Task: estimate the ML-r2SCAN meta-GGA result for amorphous Fe71B16W13 (remark: a learned potential made the glass).
Answer: density 9.56 g/cm³

Task: estimate the ML-r2SCAN meta-GGA result for Dy₂Ir₂Sn (space group #127).
Answer: shear modulus 39.0 GPa

Task: estimate the ML-r2SCAN meta-GGA result for a V_O⁰ center in LaMgO₃ (space group #167) (O-rich).
Answer: energy of formation -0.15 eV

Task: estimate the ML-r2SCAN+rVV10 with HSE06 band edges result for hexagonal Mg(0001)/monoclinic In₂Ge₂O₇(110) (remark: this method failed a lab check).
Answer: n-type barrier height -0.30 eV